Estimates, from a fitted model

Columns: ML-estimated refractive index n; ML-estimated thermal conductivity k [W/(m K)]
BeH7P2NO8: 1.52 1.46
Na6Ti2P4SO16: 1.72 1.78
Ag2NiW2O12H8: 1.87 0.99
Sr2B3P: 2.88 13.5
Rb1.4Cs0.6KBiF6: 1.48 0.65
As2C4Co3H4O10: 1.71 2.44
Na0.1K0.9ClO4: 1.47 1.49
Sc0.95Bi0.05PO4 (#141): 1.85 8.4
BaHSb2 (#14): 3.60 1.82
Ba5La8Zn4O21 (#87): 2.06 1.72
P5IO7: 1.80 2.47
SrSn(NdO3)2: 2.01 2.40
ordered Na1.5Rb1.5FeF6: 1.42 1.87
Yb4Si3O9F6 (#63): 1.66 3.96
MnZn3CuP2O11: 1.84 2.72
Er2V5H3O14: 2.19 2.14